Machine-learning estimates (not simulated directly)

KTaₓNb₁₋ₓO₃ (x = 0.75)/SrZrO₃ heterojunction, (001) orientation, at the in-plane lattice constant of SrTiO₃
functional: an ML model of a dielectric-dependent hybrid with spin–orbit coupling
remark: this method failed a lab check
conduction-band offset (SrZrO₃ minus KTa₀.₇₅Nb₀.₂₅O₃): 2.18 eV

SrZrO3/NaNbO3 on KTaO3(001)
functional: an ML model of a dielectric-dependent hybrid with spin–orbit coupling
remark: this method failed a lab check
conduction-band offset (NaNbO₃ minus SrZrO₃): -2.23 eV

SrHfₓSn₁₋ₓO₃ (x = 0.5)/BaₓSr₁₋ₓZrO₃ (x = 0.5) heterojunction, (001) orientation, at the in-plane lattice constant of SrZr₀.₂₅Ti₀.₇₅O₃
functional: an ML model of a dielectric-dependent hybrid with spin–orbit coupling
remark: this method failed a lab check
conduction-band offset (Ba₀.₅Sr₀.₅ZrO₃ minus SrHf₀.₅Sn₀.₅O₃): -1.17 eV

PbTiₓGe₁₋ₓO₃ (x = 0.25)/BaₓSr₁₋ₓTiO₃ (x = 0.5) heterojunction, (001) orientation, at the in-plane lattice constant of SrTiO₃
functional: an ML model of a dielectric-dependent hybrid with spin–orbit coupling
remark: this method failed a lab check
conduction-band offset (Ba₀.₅Sr₀.₅TiO₃ minus PbTi₀.₂₅Ge₀.₇₅O₃): -0.03 eV

La₀.₅Y₀.₅Al₀.₇₅In₀.₂₅O₃/BaₓCa₁₋ₓGeO₃ (x = 0.5) heterojunction, (001) orientation, at the in-plane lattice constant of BiSc₀.₅In₀.₅O₃
functional: an ML model of a dielectric-dependent hybrid with spin–orbit coupling
remark: this method failed a lab check
conduction-band offset (Ba₀.₅Ca₀.₅GeO₃ minus La₀.₅Y₀.₅Al₀.₇₅In₀.₂₅O₃): -4.04 eV

YScO3/Ba0.5Sr0.5Sn0.25Ti0.75O3 on La0.5Y0.5ScO3(001)
functional: an ML model of a dielectric-dependent hybrid with spin–orbit coupling
remark: this method failed a lab check
conduction-band offset (Ba₀.₅Sr₀.₅Sn₀.₂₅Ti₀.₇₅O₃ minus YScO₃): -2.90 eV

BaₓSr₁₋ₓHfO₃ (x = 0.5)/CaSnO₃ heterojunction, (001) orientation, at the in-plane lattice constant of La₀.₅Bi₀.₅In₀.₅Y₀.₅O₃
functional: an ML model of a dielectric-dependent hybrid with spin–orbit coupling
remark: this method failed a lab check
conduction-band offset (CaSnO₃ minus Ba₀.₅Sr₀.₅HfO₃): -1.91 eV

β-(InₓGa₁₋ₓ)₂O₃ (x = 0.125)/β-AlGaO₃ heterojunction, (010) orientation, at the in-plane lattice constant of β-Al₁.₅In₀.₅O₃
functional: an ML model of a dielectric-dependent hybrid with spin–orbit coupling
remark: this method failed a lab check
conduction-band offset (β-AlGaO₃ minus β-In₀.₂₅Ga₁.₇₅O₃): 1.35 eV